# Output of a DFT surrogate

We ran ML-r2SCAN+rVV10 on the rutile-type ZnF₂(110)/CuZn(110) interface (remark: this method failed a lab check) and found that its work of separation is 0.6 J/m².